Estimated by a model fitted to DFT

Compound, Symmetry, Case, Method, Remark, Result
orthorhombic HfO2 (hafnium oxide), Pca2_1, complex formed by substitutional Y on the Hf site and the vanadium interstitial, ML-estimated HSE06, shallow levels aren't counted, charge-state transition level (0/1-) under the CBM 1.7 eV
diamond cubic Si, -, single W atom replacing Si as a nearest neighbour of substitutional Se on the Si site, ML-HSE06, -, stabilization energy of the pair in Se_Si(0) + W_Si(0) → Se_Si–W_Si(0) 1.38 eV